Estimates for ideal, clean interfaces

D03 LaMg3(111)/trigonal HfTe2(0001)
functional: estimated r²SCAN+rVV10
work of separation: 1.2 J m-2